The ML-estimated formation enthalpy of ErPCl6 equals -1.59 eV/atom.
// BaO$_6$: ML-estimated formation energy is -0.91 eV/at.
As for La3CsO5, its ML-estimated band gap is 4.76 eV.
As a reference point, Ag$_2$BaSiTe$_4$ has an ML-estimated direct gap of 0.19 eV.
The accepted ML-estimated lattice constant a of TmAlRh (P-62m) is 7.17 Å.
So the ML-estimated bulk modulus of MgH is 42 GPa.
The ML-estimated highest optical phonon frequency of Al$_2$H$_8$Mn is 1963 cm⁻¹ (room temperature).
As discussed, the ML-estimated forbidden gap of Pd$_{0.05}$Si$_{0.95}$ is 1.1 eV.